Estimates for ideal, clean interfaces

Task: estimate the ML-estimated r2SCAN+rVV10 result for Pm-3n V3Si(110) on P-3m1 HfS2(0001) (remark: this method failed a lab check: work of separation).
Answer: W_sep 2.5 J/m²

Task: estimate the ML-estimated r2SCAN+rVV10 result for I41/amd Sn(100) on I4/mmm ZrAl3(001).
Answer: W_sep 1.86 J/m²